Machine-learning estimates, not calculations

compound  space group  system  theory  remark  result
romarchite (SnO)  -  nearest-neighbour configuration of substitutional Sr on the Sn site and Nb on the Sn sublattice  ML-HSE06  -  energy lowering upon pairing, Nb_Sn(+1) + Sr_Sn(0) → Nb_Sn–Sr_Sn(+1) 0.04 eV
α-Al2O3  -  Li on Al's site next to Sn on Al's site  estimated HSE06  shallow levels aren't counted  transition level above valence band (+2/+1) 0.37 eV
MgO  Fm-3m  Cd at a Mg site paired with F on the O site  ML-predicted HSE06  shallow levels aren't counted  0/-1 ionization level above the VBM 6.29 eV
cubic diamond (C)  -  N_C-O_C pair  surrogate HSE06  -  association energy for N_C(0) + O_C(-1) → N_C–O_C(-1) 4.43 eV